Surrogate-model predictions

1. cubic ScSe(100)/L12 HfIr<sub>3</sub>(110): ML-r2SCAN+rVV10 interface separation energy 3.62 J m-2
2. P6/mmm AlB2(0001) on F-43m CdTe(111)A: ML-r2SCAN+rVV10 (remark: this method failed a lab check: work of separation) interface separation energy 0.62 J m-2
3. C15 YRh<sub>2</sub>(111)/monoclinic Te<sub>2</sub>O<sub>5</sub>(100): ML-r2SCAN+rVV10 (remark: this method failed a lab check: work of separation) interface separation energy 4.49 J m-2
4. tetragonal MnIr(110)/cubic CaO(100): ML-r2SCAN+rVV10 (remark: this method failed a lab check: work of separation) interface separation energy 1.32 J m-2
5. I4/mmm Ba3In2O6(001) on P-4m2 HgCdTe2(001) [zincblende (100)]: ML-r2SCAN+rVV10 interface separation energy 0.34 J m-2
6. tetragonal Cu<sub>2</sub>HgGeS<sub>4</sub>(110)/rock-salt NaI(100): ML-r2SCAN+rVV10 interface separation energy 0.28 J m-2
7. Pm-3m VRh3(110) on P-62m TaN(10-11): ML-r2SCAN+rVV10 interface separation energy 3.95 J m-2
8. hexagonal Na<sub>3</sub>Sb(0001)/orthorhombic Al<sub>4</sub>CO<sub>4</sub>(110): ML-r2SCAN+rVV10 interface separation energy 1.1 J m-2
9. MoSi-terminated A15-type Mo<sub>3</sub>Si(001) covered by Sr(111): ML-r2SCAN+rVV10 (remark: this method has passed no lab check, and failed one on pairs that react) work of interfacial separation per unit area 2.03 J m-2
10. cubic SrTiO<sub>3</sub>(100)/tetragonal SnO(001): ML-r2SCAN+rVV10 interface separation energy 0.51 J m-2
11. Ca-terminated orthorhombic perovskite-type CaZrO<sub>3</sub>(010) covered by Ag(111): ML-r2SCAN+rVV10 (remark: this method failed a lab check: a work of adhesion's change between two substrates) work of interfacial separation per unit area 0.82 J m-2
12. BaF2 (110) (Fm-3m) covered by LaCrO3 (100) (Pnma): ML-r2SCAN+rVV10 interface separation energy 0.87 J m-2
13. rock-salt TbAs(100)/α2-Ti<sub>3</sub>Al(0001): ML-r2SCAN+rVV10 interface separation energy 2.36 J m-2
14. Al3Sc(111) on MoN(10−11) (δ-MoN structure): ML-r2SCAN+rVV10 (remark: this method has passed no lab check, and failed one on pairs that react) work of interfacial separation per unit area 3.35 J m-2
15. cubic ScPdSb(110)/hexagonal BN(0001): ML-r2SCAN+rVV10 interface separation energy 0.38 J m-2
16. cubic TaN(100)/rhombohedral RbLuS<sub>2</sub>(10-11): ML-r2SCAN+rVV10 (remark: this method failed a lab check: work of separation) interface separation energy 0.59 J m-2
17. Fd-3m LuIr2(111) on R-3m Ge4As2Te7(0001): ML-r2SCAN+rVV10 (remark: this method failed a lab check: work of separation) interface separation energy 2.12 J m-2
18. rhombohedral KNdTe<sub>2</sub>(10-14)/chalcopyrite MgGeP<sub>2</sub>(110): ML-r2SCAN+rVV10 interface separation energy 0.52 J m-2
19. rutile IrO<sub>2</sub>(110)/cubic RbCl(100): ML-r2SCAN+rVV10 (remark: this method failed a lab check: work of separation) interface separation energy 0.8 J m-2
20. rhombohedral CaSnF<sub>6</sub>(01-12)/cubic ZnAl<sub>2</sub>O<sub>4</sub>(111): ML-r2SCAN+rVV10 interface separation energy 2.11 J m-2
21. rhombohedral NiCl<sub>2</sub>(0001)/orthorhombic RuP<sub>2</sub>(101): ML-r2SCAN+rVV10 interface separation energy 0.33 J m-2
22. rhombohedral HgIn(01-12)/tetragonal V<sub>3</sub>B<sub>2</sub>(100): ML-r2SCAN+rVV10 interface separation energy 2.61 J m-2
23. trigonal Ti<sub>6</sub>O(0001)/cubic KCl(100): ML-r2SCAN+rVV10 (remark: this method failed a lab check: work of separation) interface separation energy 0.5 J m-2
24. cubic MgAg(100)/orthorhombic CaZrO<sub>3</sub>(100): ML-r2SCAN+rVV10 (remark: this method failed a lab check: work of separation) interface separation energy 1.27 J m-2